# Neural-network predictions for possibly hypothetical materials

Within ML-r2SCAN+U, the (01-12) Ba3Nb2NiMo3Pb3O24 surface in P-3m1 (from the bulk band edges) is found to have an E_vac − E_VBM of 7.0 eV.

Within ML-PBE0, Ra(BF4)2 in C2/m is found to have a total (electronic + ionic) dielectric constant of 6.1.

Within ML-r2SCAN with HSE06's shift, La/Al-doped SiO2 glass (16 cation % La and 5 cation % Al) (remark: a learned potential made the glass; this method failed a lab check) is found to have an estimated Tauc gap of 6.6 eV.

hexagonal Nb5N6(0001) on top of cubic V3Ge(110), lattice match 2 was studied in ML-r2SCAN+rVV10 (remark: this method failed a lab check), where its work of separation per unit area equals 4.3 J m⁻².

Within ML-r²SCAN, gallium-aluminum-selenium glass (30 at.% Ga, 24 at.% Al and 46 at.% Se) (remark: a learned potential made the glass) is found to have a static dielectric constant ε0 of 12.

ScW2N5 in Cmcm (T = 300 K) was studied in ML-r²SCAN, where its isotopically pure κph equals 12 W/(m K).

Sc2Cr3O12 in Fddd was studied in ML-r²SCAN (remark: without LO-TO splitting), where its highest Γ-point phonon frequency equals 1046 cm⁻¹.

Within ML-HSE06, CaCoSi2As4 in I-4 is found to have an electronic part of the relative permittivity (εel) of 12.

Within ML-r²SCAN, Ga(HF2)F2 in P21/c is found to have a clamped-ion permittivity ε∞ computed with the r2SCAN functional of 2.1.

Al2Zn6SnSe3O8 in P21/m was studied in ML-r2SCAN+rVV10, where its G equals 35 GPa.

Within ML-r²SCAN, the (001) Na2SrGeSe4 surface in I-42m is found to have an E_vac − E_VBM of 4.7 eV.

Within ML-GW (G0W0@r2SCAN), Hf2ZrN4 in C2/m is found to have an estimated bandgap energy of 1.8 eV.

Within ML-r²SCAN, a pair of In_Zr and Zr_In antisite defects in HfZrOsIn2 in I4mm (charge: 0) is found to have an antisite pair formation energy (nearby sites) of 1.4 eV.

arsenic-antimony-tellurium-selenium glass (26 at.% As, 11 at.% Sb, 27 at.% Te and 36 at.% Se) was studied in ML-r2SCAN with HSE06's shift (remark: a learned potential made the glass; this method failed a lab check), where its estimated Tauc gap equals 1.0 eV.

Within ML-r²SCAN, a neutral F-site vacancy in Tl2CuF4 in I4/mmm (in the fluorine-rich limit) is found to have a ΔEf of 3.7 eV.

Within ML-r2SCAN+rVV10, Hf(0001) deposited on MgTiO3(0001) (ilmenite structure) (remark: this method failed a lab check) is found to have an interface separation energy of 2.4 J m⁻².